Machine-learning estimates, not calculations

## Fd-3m Bi2Ir2O7(100)/Fm-3m Rb2PbCl6(100) junction
ML-estimated r2SCAN+rVV10 results
remark: this method failed a lab check: work of separation
work of separation per unit area: 0.76 J/m^2

## Cmcm ZrGe2(021)/P6/mmm YGa2(0001) junction
ML-estimated r2SCAN+rVV10 results
work of separation per unit area: 2.63 J/m^2

## Fm-3m Ca(100)/Pnma Ru4Si3(001) junction
ML-estimated r2SCAN+rVV10 results
work of separation per unit area: 2.74 J/m^2

## Fm-3m TaC(100)/Fm-3m Cs2ZrCl6(100) junction
ML-estimated r2SCAN+rVV10 results
remark: this method failed a lab check: work of separation
work of separation per unit area: 0.26 J/m^2

## P4/mmm NbIr(101) on P63/mmc Ru(10-10)
ML-estimated r2SCAN+rVV10 results
work of separation per unit area: 5.26 J/m^2

## Pmmn RuB2(001) on Cmce CoGe2(110)
ML-estimated r2SCAN+rVV10 results
work of separation per unit area: 3.84 J/m^2

## Fm-3m Al(100) on P6322 Ni3N(11-21)
ML-estimated r2SCAN+rVV10 results
work of separation per unit area: 3.7 J/m^2

## I-42d CuInS2(110)/Cmm2 V2MoO8(010) junction
ML-estimated r2SCAN+rVV10 results
work of separation per unit area: 0.71 J/m^2

## antifluorite-type Na2O(110) covered by Ag(001)
ML-estimated r2SCAN+rVV10 results
remark: this method failed a lab check: a work of adhesion's change between two substrates
interface separation energy: 0.95 J/m^2

## Pm-3m HfIr3(100)/P63/mmc Os(10-11) junction
ML-estimated r2SCAN+rVV10 results
work of separation per unit area: 6.15 J/m^2

## Immm V3B4(001)/P63/mmc LiO(10-10) junction
ML-estimated r2SCAN+rVV10 results
remark: this method failed a lab check: work of separation
work of separation per unit area: 5.03 J/m^2

## R-3m B13C2(0001)/Pm-3m Pd3Sn(111) junction
ML-estimated r2SCAN+rVV10 results
work of separation per unit area: 3.41 J/m^2

## Cmcm Fe3Al2Si4(010)/P-31m CaSb2O6(10-11) junction
ML-estimated r2SCAN+rVV10 results
remark: this method failed a lab check: work of separation
work of separation per unit area: 2.69 J/m^2

## P4/mmm CuAu(110)/Cmcm ScGe(010) junction
ML-estimated r2SCAN+rVV10 results
work of separation per unit area: 2.29 J/m^2

## R-3c InBO3(10-11) on P21/c TaON(100)
ML-estimated r2SCAN+rVV10 results
work of separation per unit area: 1.05 J/m^2

## P-6m2 LiPd(10-10)/Fm-3m KF(100) junction
ML-estimated r2SCAN+rVV10 results
remark: this method failed a lab check: work of separation
work of separation per unit area: 0.42 J/m^2